ML-r2SCAN+rVV10 with HSE06 band edges gives the AuAl2(111)–1L-MoSe2 interface (remark: this method failed a lab check) an electron barrier of 0.6 eV.
ML-RPBE predicts that the (10-1) surface of C12H8CuN2O4 (Cc) has an adsorption energy of H by RPBE of 0.0 eV.
ML-r2SCAN meta-GGA gives Mo/Cu site exchange in CuMo (P4/mmm, #123) (charge: 0) an energy to exchange two nearby atoms of 1.5 eV.
ML-r2SCAN+rVV10 predicts that the neutral V_O defect in CaAl2O4 (P2_1/c, #14) (oxygen chemical potential at its upper limit) has a formation energy of 6.5 eV.
ML-r2SCAN+rVV10 with HSE06 band edges predicts that Ba3GeO(010) contacted by ScAl3(100) (remark: this method failed a lab check) has an electron barrier of 0.5 eV.
ML-r2SCAN meta-GGA predicts that lithium sodalite (Li4Al3Si3O12Cl) has an electronic permittivity of 2.3.
ML-r2SCAN meta-GGA gives glassy Y2O3-doped SiO2 (7 mol% Y2O3) (remark: a learned potential made the glass) an estimated gap with tail states of 4.9 eV.
ML-r2SCAN with HSE06 band edges gives F on O's site in Ba3Y4O9 (R-3m) (in the growth that favours it most) (remark: further charges may be stable) a formation energy with Fermi level in mid gap of -0.9 eV.
ML-HSE06 hybrid DFT predicts that W on Ta's site in LiTa3O8 (C2/c) (remark: further charges may be stable) has a transition level above valence band (+1/0) of 3.8 eV.
ML-r2SCAN+rVV10 gives Mg2SnP2 (P6_3/mmc, #194) a formation energy of -0.4 eV per atom.
ML-r2SCAN meta-GGA predicts that Ho on AlN(0001) has an interface energy of 0.1 J/m².
ML-r2SCAN+U and HSE06 predicts that YFeGe2O7 (R-3c) has a static dielectric constant of 14.